Machine-learning estimates for real and hypothetical materials:

Calculations on Mo3Ga(110)/LaBr3(10-10) with ML-r2SCAN+rVV10 with HSE06 band edges (remark: this method failed a lab check) yield a barrier height ΦBn of 1.05 eV.
Calculations on RuAl(110)/AlN(10-10) with ML-r2SCAN+rVV10 with HSE06 band edges (remark: this method failed a lab check) yield a barrier height ΦBn of 3.04 eV.
With ML-r2SCAN+rVV10 with HSE06 band edges, we obtain for V3Sn(110)/Ge(111) (remark: this method failed a lab check) a barrier height ΦBn of 0.53 eV.
With ML-r2SCAN+rVV10 with HSE06 band edges, we obtain for V2AlC(0001)/Mg3P2O8(011) (remark: this method failed a lab check) a barrier height ΦBn of 2.42 eV.
With ML-r2SCAN+rVV10 with HSE06 band edges, we obtain for Cr5B3(101)/cubic CdS(110) (remark: this method failed a lab check) a barrier height ΦBn of -0.07 eV.
Calculations on ErSb(100)/NaH(100) with ML-r2SCAN+rVV10 with HSE06 band edges (remark: this method failed a lab check; 4f levels left out) yield a barrier height ΦBn of 1.72 eV.
Calculations on Nb2B3(010)/Al4CO4(010) with ML-r2SCAN+rVV10 with HSE06 band edges (remark: this method failed a lab check) yield a barrier height ΦBn of 1.67 eV.
Calculations on Au(111)/ZnCO3(10-14) with ML-r2SCAN+rVV10 with HSE06 band edges (remark: this method failed a lab check) yield a barrier height ΦBn of 2.86 eV.
Calculations on VH2(111)/SnO(001) with ML-r2SCAN+rVV10 with HSE06 band edges (remark: this method failed a lab check) yield a barrier height ΦBn of -0.23 eV.
With ML-r2SCAN+rVV10 with HSE06 band edges, we obtain for NbC(100)/Zn2SnO4(001) [spinel (100)] (remark: this method failed a lab check) a barrier height ΦBn of 0.02 eV.
With ML-r2SCAN+rVV10 with HSE06 band edges, we obtain for P21/c Pt5Se4(001) on I-42d ZnSiAs2(110) (remark: this method failed a lab check) a barrier height ΦBn of 1.19 eV.
Calculations on Ti3Se4(10-10)/Si(111) with ML-r2SCAN+rVV10 with HSE06 band edges (remark: this method failed a lab check) yield a barrier height ΦBn of 0.56 eV.
With ML-r2SCAN+rVV10 with HSE06 band edges, we obtain for PdTe(0001)/GaAsO4(01-12) (remark: this method failed a lab check) a barrier height ΦBn of 1.62 eV.
Calculations on LiGa(110)/SrIn2P2(0001) with ML-r2SCAN+rVV10 with HSE06 band edges (remark: this method failed a lab check) yield a barrier height ΦBn of 0.87 eV.
Calculations on Immm Nb3B4(001) on F-43m SiGe(110) with ML-r2SCAN+rVV10 with HSE06 band edges (remark: this method failed a lab check) yield a barrier height ΦBn of 0.88 eV.
Calculations on NiSi(001)/AgTcO4(001) with ML-r2SCAN+rVV10 with HSE06 band edges (remark: this method failed a lab check) yield a barrier height ΦBn of 0.18 eV.
Calculations on RuAl(110)/AlInAs2(112) [zincblende (110)] with ML-r2SCAN+rVV10 with HSE06 band edges (remark: this method failed a lab check) yield a barrier height ΦBn of 0.42 eV.
Calculations on PtGe2(110)/ZnSiN2(010) with ML-r2SCAN+rVV10 with HSE06 band edges (remark: this method failed a lab check) yield a barrier height ΦBn of 2.41 eV.
With ML-r2SCAN+rVV10 with HSE06 band edges, we obtain for MnPt(001)/Al4C3(0001) (remark: this method failed a lab check) a barrier height ΦBn of 0.70 eV.
Calculations on Fm-3m ErSb(100) on R3m Sb2TeSe2(0001) with ML-r2SCAN+rVV10 with HSE06 band edges (remark: this method failed a lab check; 4f levels left out) yield a barrier height ΦBn of -0.26 eV.
Calculations on NbO(110)/ZrSiO4(110) with ML-r2SCAN+rVV10 with HSE06 band edges (remark: this method failed a lab check) yield a barrier height ΦBn of 1.27 eV.
Calculations on ZrTe(10-11)/AlN(11-20) with ML-r2SCAN+rVV10 with HSE06 band edges (remark: this method failed a lab check) yield a barrier height ΦBn of 2.31 eV.
Calculations on WN(0001)/Sr4As2O(101) with ML-r2SCAN+rVV10 with HSE06 band edges (remark: this method failed a lab check) yield a barrier height ΦBn of 0.47 eV.
With ML-r2SCAN+rVV10 with HSE06 band edges, we obtain for Fm-3m TaN(100) on P21 HfZrO4(001) [ferroelectric hafnia (100)] (remark: this method failed a lab check) a barrier height ΦBn of 1.18 eV.
With ML-r2SCAN+rVV10 with HSE06 band edges, we obtain for TiAl3(101)/SrO(100) (remark: this method failed a lab check) a barrier height ΦBn of 0.56 eV.
With ML-r2SCAN+rVV10 with HSE06 band edges, we obtain for MoSi2(101)/GeAsSe(001) (remark: this method failed a lab check) a barrier height ΦBn of 0.93 eV.
With ML-r2SCAN+rVV10 with HSE06 band edges, we obtain for Zr3Te(100)/ZnAs(010) (remark: this method failed a lab check) a barrier height ΦBn of 0.65 eV.
With ML-r2SCAN+rVV10 with HSE06 band edges, we obtain for Ni3Si(100)/CaF2(111) (remark: this method failed a lab check) a barrier height ΦBn of 3.45 eV.
With ML-r2SCAN+rVV10 with HSE06 band edges, we obtain for Au(110)/GeSb2Te4(0001) (remark: this method failed a lab check) a barrier height ΦBn of -0.04 eV.
With ML-r2SCAN+rVV10 with HSE06 band edges, we obtain for Ti3AlC(100)/ZnGa2O4(100) (remark: this method failed a lab check) a barrier height ΦBn of 0.46 eV.
With ML-r2SCAN+rVV10 with HSE06 band edges, we obtain for I4/mmm TiH2(112) on P42/nmc HfO2(001) (remark: this method failed a lab check) a barrier height ΦBn of 1.40 eV.
With ML-r2SCAN+rVV10 with HSE06 band edges, we obtain for Ni3Sn4(100)/MgO(100), fit 2 (remark: this method failed a lab check) a barrier height ΦBn of 3.16 eV.